Estimates from a network trained on simulations.

Calculations on Ba3 Mg1 O8 Si2 (Fd3̄, cubic) with ML-hybrid DFT (HSE06) yield a refraction index of 1.78. With ML-hybrid DFT (HSE06), we obtain for As2 Y1 (Pnnm, orthorhombic) a refraction index of 3.84. With ML-hybrid DFT (HSE06), we obtain for CsBe2(BO3)F2 (R32) a refraction index of 1.490. Calculations on Bi1 O9 Sn1 Ta1 Ti2 (Pnna, orthorhombic) with ML-HSE06, of the electrons alone, at long wavelengths yield a refraction index of 2.33.